According to ML-r2SCAN+rVV10, cubic Ca3BiN(110) deposited on β-BaCu4S3(010) has a shortest distance across of 2.49 Å.
At the ML-r2SCAN meta-GGA level, rhombohedral Mg2CoPd3 [R-3m] shows a bulk over shear modulus of 2.56.
At the ML-r2SCAN+rVV10 level, monoclinic Rb3Ag2GaS4 [P21/c] shows a highest longitudinal phonon frequency at gamma of 359 cm-1.
At the ML-r2SCAN+rVV10 level, cubic YSe(100) deposited on B1 ThSe(100) shows a shortest distance across of 2.89 Å.